Approximate values from a learned model for possibly hypothetical materials (not calculations)

## O-terminated diamond(100)–Zr<sub>2</sub>Ag interface
ML-r2SCAN with HSE06 band edges results
remark: this method failed a lab check
electron barrier: 3.3 eV

## 3C-SiC(100)–Ni<sub>2</sub>In interface
ML-r2SCAN with HSE06 band edges results
remark: this method failed a lab check
electron barrier: 0.7 eV

## 3C-SiC(100)–Hf<sub>5</sub>Ge<sub>3</sub> interface
ML-r2SCAN with HSE06 band edges results
remark: this method failed a lab check
electron barrier: 0.5 eV

## Si(110)–VCoSi interface, with interfacial Be
ML-r2SCAN with HSE06 band edges results
remark: this method failed a lab check
electron barrier: 0.5 eV